Surrogate-model predictions

Crystal	Space group	Case	Theory	Remark	(0/-1) defect level above the top of the valence band [eV]
alpha-quartz silicon(IV) oxide	P3_221, no. 154	nitrogen-barium pair (N_O–Ba_Si)	ML-estimated HSE06	shallow levels aren't counted	3.07